Estimates, from a fitted model

Columns: ML-estimated formation enthalpy [eV per atom]; ML-estimated volume per atom [Å³]
MgCa₂Ge₂O₇: -2.7 13.57
CaRbVO₄: -2.8 16.51
Si₃Tc: -0.35 13.43
Co8.1Ta4.9: -0.23 13.14
Nb3Fe7: -0.12 13.07
SrCaAs₂O₇: -2.4 13.97
Zr₂Te [No. 63]: -0.8 22.8
RbBa₂S₂ClO₁₂: -1.9 15.58
AlS₂: -1.1 19.69
Rb₂SnBr₄: -1.5 38.7
Li₆MgSeO₇: -2.1 9.29
Cd₂SbS₇: -0.38 23.6
Ni₃B₂: -0.29 8.55
Ta5Te3: -0.30 21.8
In₀.₈Te₀.₉₉Pb₀.₂: -0.40 31.7
Li₃Hf₆Si₃N₁₃: -1.6 11.14